Rough figures, taken from calculations and perturbed at random

{"compound": "o-hafnium(IV) oxide", "space_group": "Pca21, No. 29", "system": "Si dopant on a Hf site next to a F dopant on an O site (SiHf–FO)", "method": "approximate HSE06", "remark": "some electrons of F_O–Si_Hf(-2) may be the host's own", "binding energy of the complex for (F_O-Si_Hf)^-2 formed from F_O^0 + Si_Hf^-2 (energy released on pairing) [eV]": 1.03}
{"compound": "zinc-blende gallium monoarsenide", "space_group": "F-43m, No. 216", "system": "Si dopant on a Ga site next to a Mg dopant on a Ga site (SiGa–MgGa)", "method": "approximate HSE06", "binding energy of the complex for (Mg_Ga-Si_Ga)^0 formed from Mg_Ga^-1 + Si_Ga^+1 (energy released on pairing) [eV]": 0.29}
{"compound": "β-gallium sesquioxide", "system": "Li dopant on a Ga site next to an Al dopant on a Ga site (LiGa–AlGa)", "method": "approximate HSE06", "binding energy of the complex for (Al_Ga-Li_Ga)^-1 formed from Al_Ga^0 + Li_Ga^-1 (energy released on pairing) [eV]": 0.09}
{"compound": "A-type lanthanum sesquioxide", "system": "H at an interstitial site next to a Zr dopant on a La site (H_i–Zr_La)", "method": "approximate HSE06", "charge-state transition level (+2/0) referenced to the VBM [eV]": 3.71}